According to ML-r2SCAN on a learned potential's paths, Sc(i) migration in Sc3MnIn [Cmcm] (path: the easiest) has an E_m of 0.3 eV. According to ML-r2SCAN with hybrid band edges, an a-Si0.6Ca0.4O0.97N0.42 gate dielectric on 4H-SiC (remark: a learned potential made the glass; this method failed a lab check) has an E_c(Si0.6Ca0.4O0.97N0.42) - E_c(4H-SiC) of 1.6 eV. At the ML-r2SCAN on a learned potential's paths level, Pd migration by the vacancy mechanism in Ga8Cu8Pd5Pt2 [C2/m] (path: the easiest) shows an E_m of 1.4 eV. At the ML-r2SCAN+rVV10 level, Li3ScBr6 [C2] (remark: without LO-TO splitting) shows a highest Γ-point phonon frequency of 319 cm^-1. According to ML-r2SCAN+rVV10, In(101) on NiSi2(111) (fluorite structure) (remark: this method failed a lab check) has an interfacial cleavage energy of 1.4 J m-2. According to ML-r²SCAN, the interchange of one Al atom and one Mg atom in AlMg2VO6 [Cmcm] (charge: 0) has a swap energy ΔE_swap for two nearby atoms of 1.1 eV. At the ML-HSE06 level, C11H18CdO10 [P-1] shows an estimated band-gap energy of 5.3 eV. According to ML-r2SCAN+rVV10, a-Se0.84Te0.16 (remark: a learned potential made the glass) has a Young's modulus of elasticity of 13 GPa. According to ML-r²SCAN, Li5Cr6Mo3WN15 [Imm2] has a high-frequency dielectric constant ε_∞ (r2SCAN) of 14. At the ML-r2SCAN+rVV10 level, Ca2V3I3Br7 [I-4m2] shows an effective mass (holes) of 23 m_e. According to ML-r2SCAN with HSE06 band edges, Pt3Zn on CdTe(110) (remark: this method failed a lab check) has a φ_Bn of 0.2 eV. At the ML-r²SCAN level, the interchange of one Si atom and one Pa atom in PaCrSi [P6/mmm] (charge: 0) shows a swap energy ΔE_swap for two nearby atoms of 3.8 eV.